Machine-learning estimates, not calculations

ZrSiO4 (I41/amd), Re at a site normally held by Si and substitutional Cl on the O site side by side by ML-predicted HSE06 => binding energy of the complex formed via Cl_O(+1) + Re_Si(+1) → Cl_O–Re_Si(+2) -0.03 eV
HfZrO4 (Pc), nearest-neighbour configuration of a single O vacancy and the Al_Zr substitutional defect, an ordered alloy by ML-predicted HSE06 => defect-pair binding energy for Al_Zr(-1) + v_O(+1) → Al_Zr–v_O(0) 0.7 eV
germanium, B on Ge's site next to Cl on Ge's site by ML-estimated HSE06 => binding energy (attraction positive) for B_Ge(-1) + Cl_Ge(+3) → B_Ge–Cl_Ge(+2) 0.73 eV
cubic Y2O3, substitutional As on the O sublattice paired with Sn substituting for Y by surrogate HSE06 => E_B (neutral) 3.29 eV
polar orthorhombic HfO2, complex of a H atom at an interstitial site and a Na interstitial by ML-predicted HSE06 => binding energy (positive if they attract) (H_i(-1) + Na_i(+1) → H_i–Na_i(0)) 0.42 eV
4H-SiC, missing C atom beside a K atom occupying a C site by ML-estimated HSE06 => defect-pair binding energy for K_C(-1) + v_C(0) → K_C–v_C(-1) 4.2 eV
zinc-blende InP, one La atom in place of a host In atom with one N atom in an interstitial position as its nearest neighbour by estimated HSE06 => energy gain upon La_In(0) + N_i(-1) → La_In–N_i(-1) 0.36 eV
α-quartz SiO2, Cu-on-Si substitution and B occupying one Si site side by side by estimated HSE06 => binding energy (positive if they attract) (B_Si(-1) + Cu_Si(-1) → B_Si–Cu_Si(-2)) 0.21 eV